ML estimates for possibly hypothetical materials

When Co2PdAgSc2O2 (P-4m2, tetragonal) is calculated with ML-r²SCAN, the mean sound speed is 3.15 km/s.

When Y2SnNiO6 (P21/c) is calculated with ML-r2SCAN+U, the mean sound speed is 3.98 km/s.

When Ba4As2Te (I41/amd) is calculated with ML-r2SCAN+rVV10, the mean sound speed is 1.52 km/s.

When ScGaWO6 (P-31c) is calculated with ML-r²SCAN, the mean sound speed is 4.09 km/s.

When BaLaRhGe2 (C2/m) is calculated with ML-r²SCAN, the mean sound speed is 2.01 km/s.

We ran ML-r²SCAN on intermetallic Mg4NiPd3Ru7 (P2/c, monoclinic) and found that its mean sound speed is 3.26 km/s.

We ran ML-r2SCAN+U+rVV10 on TiMn5Zn4Hg2H12O24 (P2221) and found that its mean sound speed is 3.23 km/s.

We ran ML-r²SCAN on Bi3Pd4Sb (R-3m) and found that its mean sound speed is 1.53 km/s.

We ran ML-r²SCAN on the strontium nickel hydride SrNiH3 (P-6m2, hexagonal) and found that its mean sound speed is 3.18 km/s.

We ran ML-r2SCAN+rVV10 on CrSe3 (P21/m) and found that its mean sound speed is 1.84 km/s.

When the lanthanum tin telluride La3SnTe3 (R-3, rhombohedral) is calculated with ML-r2SCAN+rVV10, the mean sound speed is 2.00 km/s.

We ran ML-r2SCAN+rVV10 on TlSbO2 (P21/m, monoclinic) and found that its mean sound speed is 1.49 km/s.

We ran ML-r²SCAN on LaNCl (P4/nmm, tetragonal) and found that its mean sound speed is 2.87 km/s.

We ran ML-r²SCAN on Ta5Mn5Si4BiB (Amm2, orthorhombic) and found that its mean sound speed is 3.31 km/s.

When intermetallic AlNi4Zn (F-43m, cubic) is calculated with ML-r²SCAN, the mean sound speed is 3.41 km/s.

When intermetallic ZrAuZn2 (Cmcm, orthorhombic) is calculated with ML-r²SCAN, the mean sound speed is 2.47 km/s.